Estimates, from a fitted model

Columns: ML-estimated elastic constant C44 [GPa]; ML-estimated Debye temperature [kelvin]; ML-estimated shear modulus G [GPa]
ZrNi2B2C: 87 517 97
MgGaCu2: 65 320 40.6
La3GaSO9: 48.2 388 46.1
ZrAu2: 70 223 45.9
Co11Ni3N5: 79 409 72
cobalt(II) telluride: 44.4 266 43.1
Tb2MnAl6: 67 422 65
K4LaTePd2Cl13: 9.4 173 7.9
Ti0.5Ta0.5: 30.6 188 31.5
CsCl-type YPd: 33.6 250 31.8
F2: 1.66 157 3.52